Estimates, from a fitted model

Columns: ML-estimated band gap [electron volts]; ML-estimated highest phonon frequency [cm⁻¹]; ML-estimated energy of formation [eV/atom]
RbTlCl2 | 4.22, 123, -1.62
Fe(BrO3)3 | 2.47, 890, -0.25
TeSiRh | 0.88, 424, -0.53
Cs3BiSbCl9 | 2.81, 311, -1.59
Fe2Ge0.15Si0.85S4 | 1.25, 559, -0.65
La0.95Eu0.05FeTeO6 | 2.43, 751, -2.19
Ni3V1.84Ti0.16O8 (Cmce, orthorhombic) | 2.29, 887, -1.93
Al0.94In0.06As0.75Sb0.25 | 1.75, 379, -0.47
Cs3.8Rb0.2PbI6 | 3.27, 108, -1.44
Sn0.58Mn0.65Te0.35Se0.42 | 0.80, 211, -0.45
Li4NbN3 | 3.02, 829, -0.93
CsMo2O6 | 2.24, 999, -2.10
K0.2Na0.8Fe2BiO5 | 1.89, 693, -1.62
AsBr2La3O5 | 4.12, 680, -3.01
CoSr0.68Ge0.32O3 | 1.44, 740, -2.00
Ir2PbO6 | 0.45, 691, -0.88
Na0.73In0.8Ge0.27Se2 | 2.44, 287, -0.83
LiInTe2O6 (Pnma, orthorhombic) | 4.10, 773, -1.52
BaZr0.95Fe0.05O3 | 3.43, 597, -3.61
Tl2AsHO5 | 3.28, 1866, -1.15
Sm3PO3 (C2/m) | 1.47, 499, -3.22
Cs2AgBiBr4.79I1.21 (Fm-3m, cubic) | 2.17, 173, -1.21
Rb6HfS5 | 3.09, 323, -1.52
Cu2GeS1.58Se1.42 | 1.33, 376, -0.33